Surrogate-model predictions for real and hypothetical materials (not simulated directly):

R-3m NaInS2(10-14) on Pnnm InS(010)
functional: ML-r2SCAN+rVV10 with HSE06 band edges
valence band offset Ev(NaInS2) − Ev(InS): -0.88 eV

CaSb2O6 (10-11) (P-31m)/MoSe2 (0001) (P63/mmc) heterojunction
functional: ML-r2SCAN+rVV10 with HSE06 band edges
valence band offset Ev(CaSb2O6) − Ev(MoSe2): -3.19 eV

GaO2H (100) (Pnma)/Ba2SnO4 (001) (I4/mmm) heterojunction
functional: ML-r2SCAN+rVV10 with HSE06 band edges
valence band offset Ev(GaO2H) − Ev(Ba2SnO4): -2.52 eV

Sr3V2O8 (01-12) (R-3m)/AlGaAs2 (001) (P-4m2) [zincblende (100)] heterojunction
functional: ML-r2SCAN+rVV10 with HSE06 band edges
valence band offset Ev(Sr3V2O8) − Ev(AlGaAs2): -3.96 eV

Ga2O3 (0001) (R-3c)/PbCl2 (001) (Pnma) heterojunction
functional: ML-r2SCAN+rVV10 with HSE06 band edges
valence band offset Ev(Ga2O3) − Ev(PbCl2): -0.29 eV

CuScO2 (11-20) (P63/mmc)/Bi2GeTe4 (0001) (R-3m) heterojunction
functional: ML-r2SCAN+rVV10 with HSE06 band edges
valence band offset Ev(CuScO2) − Ev(Bi2GeTe4): -0.11 eV

Ga2O3 (01-12) (R-3c)/BaTiF6 (10-10) (R-3m) heterojunction
functional: ML-r2SCAN+rVV10 with HSE06 band edges
valence band offset Ev(Ga2O3) − Ev(BaTiF6): 2.66 eV

CaTa4O11 (10-12) (P6322)/NiO (100) (Fm-3m) heterojunction
functional: ML-r2SCAN+rVV10 with HSE06 band edges
valence band offset Ev(CaTa4O11) − Ev(NiO): -0.99 eV

NaNO3 (0001) (R-3c)/Bi2O2Se (112) (I4/mmm) heterojunction
functional: ML-r2SCAN+rVV10 with HSE06 band edges
valence band offset Ev(NaNO3) − Ev(Bi2O2Se): -2.72 eV

I4122 CdAs2(100) on F-43m ZnTe(110)
functional: ML-r2SCAN+rVV10 with HSE06 band edges
valence band offset Ev(CdAs2) − Ev(ZnTe): 0.14 eV

BP (111)B (F-43m)/VS4 (11-1) (C2/c) heterojunction
functional: ML-r2SCAN+rVV10 with HSE06 band edges
valence band offset Ev(BP) − Ev(VS4): -0.08 eV

InNbO4 (010) (P2/c)/SrSb2O6 (10-11) (P-31m) heterojunction
functional: ML-r2SCAN+rVV10 with HSE06 band edges
valence band offset Ev(InNbO4) − Ev(SrSb2O6): 0.57 eV

Bi2S3 (100) (Pnma)/BaZnF4 (010) (Cmc21) heterojunction
functional: ML-r2SCAN+rVV10 with HSE06 band edges
valence band offset Ev(Bi2S3) − Ev(BaZnF4): 3.14 eV

RbSmSe2 (10-11) (R-3m)/Cu2ZnGeS4 (001) (I-42m) heterojunction
functional: ML-r2SCAN+rVV10 with HSE06 band edges
remark: 4f levels left out
valence band offset Ev(RbSmSe2) − Ev(Cu2ZnGeS4): -0.69 eV

I-42d CuGaSe2(101) on P63/mmc WSe2(0001)
functional: ML-r2SCAN+rVV10 with HSE06 band edges
valence band offset Ev(CuGaSe2) − Ev(WSe2): -0.35 eV

PbTiO3 (100) (P4mm)/Th3N4 (0001) (R-3m) heterojunction
functional: ML-r2SCAN+rVV10 with HSE06 band edges
valence band offset Ev(PbTiO3) − Ev(Th3N4): -1.51 eV

Mg3Sb2 (0001) (P-3m1)/FeAs2 (101) (Pnnm) heterojunction
functional: ML-r2SCAN+rVV10 with HSE06 band edges
valence band offset Ev(Mg3Sb2) − Ev(FeAs2): 0.21 eV

R-3m LiCoO2(10-14) on I4/mmm Na3PaF8(110)
functional: ML-r2SCAN+rVV10 with HSE06 band edges
valence band offset Ev(LiCoO2) − Ev(Na3PaF8): 3.80 eV

MgBe2N2 (10-11) (P-3m1)/WS2 (0001) (P63/mmc) heterojunction
functional: ML-r2SCAN+rVV10 with HSE06 band edges
valence band offset Ev(MgBe2N2) − Ev(WS2): 0.42 eV

P42/nmc ZrO2(001) on I23 Bi12SiO20(110)
functional: ML-r2SCAN+rVV10 with HSE06 band edges
valence band offset Ev(ZrO2) − Ev(Bi12SiO20): -1.33 eV

SnS2 (0001) (P-3m1)/CuAlO2 (11-20) (R-3m) heterojunction, fit 2
functional: ML-r2SCAN+rVV10 with HSE06 band edges
valence band offset Ev(SnS2) − Ev(CuAlO2): -1.23 eV

MgO (100) (Fm-3m)/Cu2ZnSnS4 (100) (I-4) heterojunction
functional: ML-r2SCAN+rVV10 with HSE06 band edges
valence band offset Ev(MgO) − Ev(Cu2ZnSnS4): -0.16 eV

GaN (110) (F-43m)/LaYO3 (001) (Pnma) heterojunction
functional: ML-r2SCAN+rVV10 with HSE06 band edges
valence band offset Ev(GaN) − Ev(LaYO3): 1.17 eV

KDyS2 (0001) (R-3m)/V2O5 (001) (P21/m) heterojunction, fit 2
functional: ML-r2SCAN+rVV10 with HSE06 band edges
remark: 4f levels left out
valence band offset Ev(KDyS2) − Ev(V2O5): 2.25 eV

Gd3GaO6 (110) (Cmc21)/GaAs (110) (F-43m) heterojunction
functional: ML-r2SCAN+rVV10 with HSE06 band edges
remark: 4f levels left out
valence band offset Ev(Gd3GaO6) − Ev(GaAs): -2.69 eV

DyCl3 (001) (Cmcm)/LaBr3 (10-10) (P63/m) heterojunction
functional: ML-r2SCAN+rVV10 with HSE06 band edges
remark: 4f levels left out
valence band offset Ev(DyCl3) − Ev(LaBr3): -0.81 eV

CaZrO3 (010) (Pnma)/SnO2 (101) (P42/mnm) heterojunction, fit 2
functional: ML-r2SCAN+rVV10 with HSE06 band edges
valence band offset Ev(CaZrO3) − Ev(SnO2): -0.09 eV

P42/nmc HfO2(001) on Pnma Sb2S3(100)
functional: ML-r2SCAN+rVV10 with HSE06 band edges
valence band offset Ev(HfO2) − Ev(Sb2S3): -2.64 eV

SiC2N4 (100) (Pn-3m)/Na2HgO2 (110) (I4/mmm) heterojunction
functional: ML-r2SCAN+rVV10 with HSE06 band edges
valence band offset Ev(SiC2N4) − Ev(Na2HgO2): -0.35 eV

GaN (110) (F-43m)/YF3 (010) (Pnma) heterojunction
functional: ML-r2SCAN+rVV10 with HSE06 band edges
valence band offset Ev(GaN) − Ev(YF3): 4.43 eV

P63/mmc MoSe2(0001) on Cmcm AgCuS(010)
functional: ML-r2SCAN+rVV10 with HSE06 band edges
valence band offset Ev(MoSe2) − Ev(AgCuS): 0.36 eV

GaN (10-10) (P63mc)/AgInO2 (01-12) (R-3m) heterojunction
functional: ML-r2SCAN+rVV10 with HSE06 band edges
valence band offset Ev(GaN) − Ev(AgInO2): -0.11 eV